| Compound | Symmetry | Functional | Estimated electronic band gap [eV] |
|---|---|---|---|
| CaCuLaSe3 | C2/c, #15 | ML-hybrid DFT (HSE06) | 1.81 |